| Crystal | Symmetry | System | Theory | Ionization potential [eV] |
|---|---|---|---|---|
| (112̄0)-oriented Lu₂BaO₄ surface | P6₃/mmc, hexagonal | from the bulk band edges | ML-hybrid DFT (HSE06) | 4.79 |
| (010)-oriented Ba₃Ga₂As₄O₁₆ surface | P2₁/c, monoclinic | from the bulk band edges | ML-hybrid DFT (HSE06) | 7.92 |
| (331)-oriented dimagnesium stannide surface | Fm3̄m, cubic | from the bulk band edges | ML-DFT (r2SCAN) | 3.79 |
| (511̄)-oriented Y₂CaGe₂O₇F₂ surface | C2/c, monoclinic | from the bulk band edges | ML-DFT (r2SCAN) | 7.48 |